Within ML-r²SCAN, amorphous Si69B23Al5Na3 oxide (remark: a learned potential made the glass) is found to have a static dielectric constant of 3.96.
Within ML-r²SCAN, amorphous TiO2-WO3-GeO2-ZnO (molar ratio 34:24:24:18) (remark: a learned potential made the glass) is found to have a static dielectric constant of 13.4.
Within ML-r²SCAN, amorphous Te40Se43Si17 (remark: a learned potential made the glass) is found to have a static dielectric constant of 13.9.
amorphous Ti64Sr30Ge6 oxide was studied in ML-r²SCAN (remark: a learned potential made the glass), where its static dielectric constant equals 19.7.
Within ML-r²SCAN, amorphous Hf0.47Al0.32Zr0.21O1.68N0.11 (remark: a learned potential made the glass) is found to have a static dielectric constant of 17.6.
Within ML-r²SCAN, amorphous Si0.93Al0.07O1.31N0.44 (remark: a learned potential made the glass) is found to have a static dielectric constant of 5.09.
Within ML-r²SCAN, amorphous Si71B22Al7 oxide (remark: a learned potential made the glass) is found to have a static dielectric constant of 3.81.
amorphous Al2O3-SiO2-Y2O3 (molar ratio 51.6:41.3:7.1) was studied in ML-r²SCAN (remark: a learned potential made the glass), where its static dielectric constant equals 8.0.
amorphous Zr0.75Ba0.25O1.01N0.5 was studied in ML-r²SCAN (remark: a learned potential made the glass), where its static dielectric constant equals 22.2.
Within ML-r²SCAN, amorphous ZrO2-BaO-TiO2 (molar ratio 71:18:11) (remark: a learned potential made the glass) is found to have a static dielectric constant of 20.8.
Within ML-r²SCAN, melt-quenched amorphous Si-Al-Sr-B-O-N (cation ratio Si:Al:Sr:B = 59:14:14:13, N/(N+O) = 0.32) (remark: a learned potential made the glass) is found to have a static dielectric constant of 7.11.
amorphous HfO2-MgO-Nb2O5-Al2O3 (molar ratio 67.4:23.9:4.9:3.8) was studied in ML-r²SCAN (remark: a learned potential made the glass), where its static dielectric constant equals 17.8.
amorphous W82Si18 oxide was studied in ML-r²SCAN (remark: a learned potential made the glass), where its static dielectric constant equals 9.7.
amorphous Sn63Zn23Hf14 oxide was studied in ML-r²SCAN (remark: a learned potential made the glass), where its static dielectric constant equals 15.3.
amorphous Al2O3-TeO2-BaO-La2O3 (molar ratio 61.2:19.8:14.9:4.1) was studied in ML-r²SCAN (remark: a learned potential made the glass), where its static dielectric constant equals 10.7.
Within ML-r²SCAN, amorphous Se42Sb29Ge18Te11 (remark: a learned potential made the glass) is found to have a static dielectric constant of 25.5.
Within ML-r²SCAN, amorphous Ba64Zr18Si18 oxide (remark: a learned potential made the glass) is found to have a static dielectric constant of 15.6.
Within ML-r²SCAN, amorphous Zr57Ti19Ta13Bi11 oxide (remark: a learned potential made the glass) is found to have a static dielectric constant of 24.5.
Within ML-r²SCAN, amorphous As52Al48 oxide (remark: a learned potential made the glass) is found to have a static dielectric constant of 7.8.
amorphous Al46W32B13Ti9 oxynitride with 45% N was studied in ML-r²SCAN (remark: a learned potential made the glass), where its static dielectric constant equals 12.7.
Within ML-r²SCAN, amorphous GeO2-TiO2-WO3 (molar ratio 45:39:16) (remark: a learned potential made the glass) is found to have a static dielectric constant of 10.7.
amorphous Ge71Lu25La4 oxide was studied in ML-r²SCAN (remark: a learned potential made the glass), where its static dielectric constant equals 9.9.
Within ML-r²SCAN, amorphous ZrO2-Al2O3-P2O5 (molar ratio 65.8:28.9:5.4) (remark: a learned potential made the glass) is found to have a static dielectric constant of 14.9.
Within ML-r²SCAN, amorphous HfO2-CaO (molar ratio 65:35) (remark: a learned potential made the glass) is found to have a static dielectric constant of 16.7.
amorphous Al2O3-MgO-ZrO2 (molar ratio 42.9:31.4:25.7) was studied in ML-r²SCAN (remark: a learned potential made the glass), where its static dielectric constant equals 11.4.
amorphous Ge47Se29Te24 was studied in ML-r²SCAN (remark: a learned potential made the glass), where its static dielectric constant equals 25.4.
amorphous Al74Si14B12 oxynitride with 50% N was studied in ML-r²SCAN (remark: a learned potential made the glass), where its static dielectric constant equals 8.8.
amorphous SiO2-P2O5-Al2O3 (molar ratio 72.6:20.4:7) was studied in ML-r²SCAN (remark: a learned potential made the glass), where its static dielectric constant equals 4.14.
Within ML-r²SCAN, amorphous Hf0.7Si0.3O1.06N0.62 (remark: a learned potential made the glass) is found to have a static dielectric constant of 17.2.
amorphous SiO2-HfO2-ZrO2 (molar ratio 41:38:21) was studied in ML-r²SCAN (remark: a learned potential made the glass), where its static dielectric constant equals 11.4.
amorphous Si53Zn47 oxide was studied in ML-r²SCAN (remark: a learned potential made the glass), where its static dielectric constant equals 7.09.
amorphous P2O5-TeO2 (molar ratio 50.4:49.6) was studied in ML-r²SCAN (remark: a learned potential made the glass), where its static dielectric constant equals 11.5.